Estimates, from a fitted model

compound | ML-estimated highest phonon frequency [cm⁻¹]
HAl2Cl8 1370
In0.09Ga0.91As 270
Ni<sub>2</sub>P<sub>3</sub> 450
Ba2AsH4F13 1648